Al3Bi4PtSe7 [P2_13] by ML-r2SCAN+rVV10 → B_0 38 GPa